Output of a DFT surrogate for possibly hypothetical materials:

At the ML-DFT (r2SCAN) level, amorphous 76Ta2O5-24La2O3 (mol%) (remark: a learned potential made the glass) shows a DC dielectric constant of 20.
At the ML-r2SCAN+U and HSE06 level, DyTeO4 [I4122] shows a static dielectric constant ε_0 of 16.